At the ML-DFT (r2SCAN) level, Fe3Ga3Be4 in Im-3m shows a bulk resistivity at room temperature of 29.0 μΩ cm.

According to an ML model of a dielectric-dependent hybrid+SOC, SrZr0.25Hf0.75O3/LaLuO3 on LaYO3(001) (remark: this method failed a lab check) has a VBO (SrZr0.25Hf0.75O3 relative to LaLuO3) of -0.69 eV.

At the ML-r2SCAN+rVV10 level, barium(110) in contact with Si-ended titanium silicon carbide (0001) (remark: this method failed a lab check) shows an ideal work of separation of 2.14 J/m².

According to ML-DFT (r2SCAN), NbO(PO4) in P4/mmm (at 300 K) has an isotopically pure κ_ph of 7.5 W/m-K.